# A fitted model's guesses for possibly hypothetical materials (not first-principles results)

[ML-r²SCAN] amorphous SiO2/HfO2 with a mixed-oxide dipole layer (75% Th, 25% Ca) (remark: a learned potential made the glass; this method failed a lab check; the HfO2 is largely crystalline): gate threshold voltage shift = -0.54 V
[ML-r²SCAN] amorphous SiO2/HfO2 with a mixed-oxide dipole layer (75% Mo, 25% Ta) (remark: a learned potential made the glass; this method failed a lab check; the HfO2 is largely crystalline): gate threshold voltage shift = -0.27 V
[ML-r²SCAN] amorphous SiO2/HfO2 with a mixed-oxide dipole layer (75% Y, 25% Dy) (remark: a learned potential made the glass; this method failed a lab check; the HfO2 is largely crystalline): gate threshold voltage shift = -0.39 V
[ML-r²SCAN] amorphous SiO2/HfO2 with an oxide layer of 75% Sc and 25% Te (remark: a learned potential made the glass; this method failed a lab check; the HfO2 is largely crystalline): gate threshold voltage shift = -0.28 V
[ML-r²SCAN] amorphous SiO2/HfO2 with a mixed-oxide dipole layer (75% Ge, 25% Sc) (remark: a learned potential made the glass; this method failed a lab check; the HfO2 is largely crystalline): gate threshold voltage shift = -0.07 V
[ML-r²SCAN] amorphous SiO2/HfO2 with a mixed-oxide dipole layer (75% Dy, 25% Tl) (remark: a learned potential made the glass; this method failed a lab check; the HfO2 is largely crystalline): gate threshold voltage shift = -0.59 V
[ML-r²SCAN] amorphous SiO2/HfO2 with an oxide layer of 50% Be and 50% Nb, at 10.9×10¹⁴ cations/cm² (remark: a learned potential made the glass; this method failed a lab check; the HfO2 is largely crystalline): gate threshold voltage shift = -0.03 V
[ML-r²SCAN] amorphous SiO2/HfO2 interface modified by a layer of tin oxide (remark: a learned potential made the glass; this method failed a lab check; the HfO2 is largely crystalline): gate threshold voltage shift = -0.02 V